Pn-3m Cu2O(110) on Pn-3m Cu2O(111) by ML-r²SCAN+rVV10 with HSE06 band edges -> VBM of the film relative to the substrate 0.1 eV
BaB₂Se₆ (001)/SrBi₂Ta₂O₉ (100) interface by ML-r²SCAN+rVV10 with HSE06 band edges -> VBM of BaB₂Se₆ relative to SrBi₂Ta₂O₉ 2.2 eV
SiO₂ (100) [I4̄2d]/Rb₂Te (110) interface by ML-r²SCAN+rVV10 with HSE06 band edges -> VBM of SiO₂ relative to Rb₂Te -4.3 eV
hexagonal MoTe₂ (0001)/Ag₅SbS₄ (010) interface by ML-r²SCAN+rVV10 with HSE06 band edges -> VBM of MoTe₂ relative to Ag₅SbS₄ 1.0 eV
BaSiO₃ (001)/K₂PtS₂ (011) interface by ML-r²SCAN+rVV10 with HSE06 band edges -> VBM of BaSiO₃ relative to K₂PtS₂ -2.6 eV
NdS₂ (100)/Co₃O₄ (100) interface by ML-r²SCAN+rVV10 with HSE06 band edges (remark: 4f levels left out) -> VBM of NdS₂ relative to Co₃O₄ 1.0 eV
I-42m Cu2CdGeTe4(001) on I4/mcm BaTe2(112) by ML-r²SCAN+rVV10 with HSE06 band edges -> VBM of Cu₂CdGeTe₄ relative to BaTe₂ -0.2 eV
BiOCl (001)/RbLuS₂ (0001) interface by ML-r²SCAN+rVV10 with HSE06 band edges -> VBM of BiOCl relative to RbLuS₂ -3.5 eV
LiI (100)/InI (001) interface, lattice match 3 by ML-r²SCAN+rVV10 with HSE06 band edges -> VBM of LiI relative to InI -1.2 eV
AlP (110)/CaF₂ (110) interface by ML-r²SCAN+rVV10 with HSE06 band edges -> VBM of AlP relative to CaF₂ 5.8 eV
Sr₂Ta₂O₇ (010)/hexagonal Si₃N₄ (101̄0) interface by ML-r²SCAN+rVV10 with HSE06 band edges -> VBM of Sr₂Ta₂O₇ relative to Si₃N₄ -2.5 eV
P₂O₅ (100)/BaMgF₄ (010) interface by ML-r²SCAN+rVV10 with HSE06 band edges -> VBM of P₂O₅ relative to BaMgF₄ -1.3 eV